Rough figures, taken from calculations and perturbed at random.

Approximate HSE | a pair made of the N interstitial and the H interstitial in monoclinic HfO2 (remark: H_i–N_i can rearrange into a lower defect) | transition level above valence band (+4/+3) | 0.4 eV
In approximate HSE, the transition level below conduction band (0/-2) associated with interstitial H next to interstitial H in cubic Sc2O3 (Ia-3) is 1.77 eV.
The approximate HSE functional places the binding energy (positive if they attract) (between neutral defects) for a pair made of Hf substituting for Al and Ca substituting for Al in AlN at 4.56 eV.
At the approximate HSE level, the binding energy (positive if they attract) (between neutral defects) for Ge on C's site next to Ge on C's site in C (Fd-3m) is about -2.4 eV.
The approximate HSE value of the migration barrier (in all three dimensions) for vacancy-mediated F diffusion on the O sublattice in bixbyite Sc2O3 (Ia-3, charge state +1) (remark: At the highest saddle the closed shell isn't the lowest electronic state) is about 2.3 eV.
The approximate r²SCAN partition energy (inside Ge less inside Si) for carbon substituted for germanium or silicon at the interface of Ge grown on Si(111) (sheet concentration of 1.95×10¹⁴ atoms/cm²) is 0.2 eV.
Applied to CuAu(101) on Mo2N(101) (anti-anatase structure), approximate r2SCAN+rVV10 gives the work of separation as about 2.01 J/m².
With the approximate HSE06 + spin-orbit coupling functional, the hole barrier from the first layer into the second for Al0.1875Ga0.8125N/In0.3125Al0.6875N on GaN(0001) (remark: this method failed a lab check: barrier for holes) works out to -0.3 eV.
For a pair made of a Zn vacancy and P substituting for Te in ZnTe (remark: the host may rearrange around P_Te–v_Zn(+1); P_Te–v_Zn can rearrange into a lower defect), the approximate HSE metastable transition level below conduction band (+1/0) is 1.92 eV.
For the energy relative to the main interface site (as an interstitial, in the interior of Si0.75Ge0.25) of the Si0.75Ge0.25/Si(110) interface containing Na interstitials (sheet concentration of 1.19×10¹⁴ atoms/cm²) (remark: the alloy is an ordered stand-in), approximate r²SCAN yields -0.02 eV.
In approximate HSE, the top of the highest hop in which the guest moves associated with vacancy-mediated Sb diffusion on the As sublattice in AlAs (charge state -1) is 2.2 eV.
At the approximate r²SCAN level, the metastable transition level above valence band (+4/+3) for a pair made of Zr substituting for In and N substituting for O in cubic In2O3 (remark: N_O–Zr_In(+3) has rearranged away from the named sites) is 0.14 eV.
For an amorphous Ti0.50(Si,Ge)0.50 contact on Si0.5Ge0.5 (sample 4) with P in place of the plane-1 Si atom at site 1 (adjacent to 2 Ti, 1 Ge and 3 Si), approximate r2SCAN (VASP, relaxed) gives the segregation energy from the bulk as -0.70 eV.
